Predictions of a model fitted to DFT for known or invented materials (not calculations):

[ML-DFT (r2SCAN)] tetragonal TiTaCu [P4/nmm, No. 129]: B_0 = 160 GPa
[ML-DFT (r2SCAN)] EuTl3 [P63/mmc]: B_0 = 36.1 GPa
[ML-DFT (r2SCAN)] tetragonal Ta4WSb [P4/mmm, No. 123]: B_0 = 184 GPa
[ML-DFT (r2SCAN)] Sc4Nb5C4N5 [I222]: B_0 = 262 GPa